Estimated by a model fitted to DFT

Within estimated r2SCAN+rVV10, the cubic Ag(100)/tetragonal WSi2(101) interface is found to have a work per unit area to separate the interface into two free surfaces of 2.27 J m⁻².
Within estimated r2SCAN+rVV10, the cubic MgCu2(111)/trigonal Se(10-10) interface (remark: this method failed a lab check: work of separation) is found to have a work per unit area to separate the interface into two free surfaces of 2.31 J m⁻².
Within estimated r2SCAN+rVV10, the tetragonal Nb5Te4(100)/cubic Ni3Ge(110) interface is found to have a work per unit area to separate the interface into two free surfaces of 1.79 J m⁻².
the tetragonal ZrSiS(001)/orthorhombic BaGeO3(001) interface was studied in estimated r2SCAN+rVV10 (remark: this method failed a lab check: work of separation), where its work per unit area to separate the interface into two free surfaces equals 0.49 J m⁻².
Within estimated r2SCAN+rVV10, the cubic Co2FeAl(110)/trigonal Si3N4(10-10) interface (remark: this method failed a lab check: work of separation) is found to have a work per unit area to separate the interface into two free surfaces of 1.99 J m⁻².
the cubic Na2O(110)/cubic LiF(100) interface was studied in estimated r2SCAN+rVV10, where its work per unit area to separate the interface into two free surfaces equals 0.57 J m⁻².
the tetragonal NbPd3(001)/tetragonal Hf2Ge(112) interface was studied in estimated r2SCAN+rVV10, where its work per unit area to separate the interface into two free surfaces equals 3.98 J m⁻².
the rhombohedral BaTiF6(10-10)/cubic RbBr(110) interface was studied in estimated r2SCAN+rVV10, where its work per unit area to separate the interface into two free surfaces equals 0.36 J m⁻².
the orthorhombic CuSe2(101)/cubic K(110) interface was studied in estimated r2SCAN+rVV10, where its work per unit area to separate the interface into two free surfaces equals 1.42 J m⁻².
P63/mmc Re(0001) on P-31m PbSb2O6(11-20) was studied in estimated r2SCAN+rVV10 (remark: this method failed a lab check: work of separation), where its work per unit area to separate the interface into two free surfaces equals 2.83 J m⁻².
Within estimated r2SCAN+rVV10, P4/nmm Bi2OS2(001) on I4mm Pb2ZrTiO6(100) [perovskite (110)] is found to have a work per unit area to separate the interface into two free surfaces of 0.74 J m⁻².
Within estimated r2SCAN+rVV10, the trigonal IrGe4(0001)/hexagonal NbSe2(0001) interface is found to have a work per unit area to separate the interface into two free surfaces of 1.25 J m⁻².
Within estimated r2SCAN+rVV10, the hexagonal WC(11-20)/tetragonal Nb3Si2(111) interface is found to have a work per unit area to separate the interface into two free surfaces of 4.58 J m⁻².
Within estimated r2SCAN+rVV10, the cubic Cu3Au(100)/tetragonal La2BiO2(101) interface is found to have a work per unit area to separate the interface into two free surfaces of 1.69 J m⁻².
the tetragonal CaO2(001)/hexagonal WS2(0001) interface was studied in estimated r2SCAN+rVV10, where its work per unit area to separate the interface into two free surfaces equals 0.36 J m⁻².
Within estimated r2SCAN+rVV10, the cubic Co2FeAl(110)/W(110) (Pm-3n) interface is found to have a work per unit area to separate the interface into two free surfaces of 4.69 J m⁻².
the tetragonal RuO2(100)/cubic HfN(100) interface was studied in estimated r2SCAN+rVV10, where its work per unit area to separate the interface into two free surfaces equals 3.42 J m⁻².
I4/mmm Sr4As2O(001) on R-3m NaLuS2(10-14) was studied in estimated r2SCAN+rVV10, where its work per unit area to separate the interface into two free surfaces equals 0.63 J m⁻².
Within estimated r2SCAN+rVV10, Fm-3m Ca(100) on Pm-3m AuZn(100) is found to have a work per unit area to separate the interface into two free surfaces of 2.61 J m⁻².
the orthorhombic Nb2B3(010)/W(100) (Im-3m) interface was studied in estimated r2SCAN+rVV10, where its work per unit area to separate the interface into two free surfaces equals 7.62 J m⁻².
Within estimated r2SCAN+rVV10, the cubic LaB6(111)/cubic LaPd3(100) interface is found to have a work per unit area to separate the interface into two free surfaces of 2.43 J m⁻².
the cubic MgAg(100)/tetragonal Rb2CaH4(001) interface was studied in estimated r2SCAN+rVV10 (remark: this method failed a lab check: work of separation), where its work per unit area to separate the interface into two free surfaces equals 0.5 J m⁻².
I4mm Pb2ZrTiO6(100) [perovskite (110)] on Fd-3m Ge(100) was studied in estimated r2SCAN+rVV10, where its work per unit area to separate the interface into two free surfaces equals 1.17 J m⁻².
Within estimated r2SCAN+rVV10, Pm-3m VRh3(100) on P63/mmc Ta2AlC(0001) is found to have a work per unit area to separate the interface into two free surfaces of 6.23 J m⁻².